Estimated by a model fitted to DFT

According to ML-predicted r²SCAN+rVV10, a film of Ta(110) on NbB(111) (CrB type) (remark: this method has passed no lab check, and failed one on pairs that react) has a W_sep of 5.05 J/m^2. At the ML-predicted r²SCAN+rVV10 level, I41/amd Mo2N(001) on Fm-3m HfC(100) shows a W_sep of 2.37 J/m^2. At the ML-predicted r²SCAN+rVV10 level, tetragonal CoPt(001)/trigonal BaZnO2(01-12) (remark: this method failed a lab check: work of separation) shows a W_sep of 1.82 J/m^2. According to ML-predicted r²SCAN+rVV10, hexagonal SrPd5(0001)/hexagonal Ta2AlC(0001) has a W_sep of 5.63 J/m^2. According to ML-predicted r²SCAN+rVV10, P-6m2 TaN(11-20) on Cmcm CrB(021) has a W_sep of 5.65 J/m^2. At the ML-predicted r²SCAN+rVV10 level, Pm-3m Ni3Ge(100) on Cmcm SnSe(111) (remark: this method failed a lab check: work of separation) shows a W_sep of 2.78 J/m^2. According to ML-predicted r²SCAN+rVV10, hexagonal Co(0001)/trigonal Li2ZrF6(10-10) (remark: this method failed a lab check: work of separation) has a W_sep of 0.28 J/m^2. At the ML-predicted r²SCAN+rVV10 level, hcp Os(0001)/tetragonal W5Si3(100) shows a W_sep of 3.55 J/m^2. According to ML-predicted r²SCAN+rVV10, orthorhombic BaTiO3(010)/trigonal BiPO4(10-10) has a W_sep of 1.09 J/m^2. According to ML-predicted r²SCAN+rVV10, rhombohedral As(0001)/hexagonal CdS(11-20) (remark: this method failed a lab check: work of separation) has a W_sep of 0.35 J/m^2. According to ML-predicted r²SCAN+rVV10, Pm-3m YZn(100) on Pnma YAlO3(001) (remark: this method failed a lab check: work of separation) has a W_sep of 1.62 J/m^2. According to ML-predicted r²SCAN+rVV10, tetragonal NbP(001)/fcc Ni(110) has a W_sep of 4.45 J/m^2.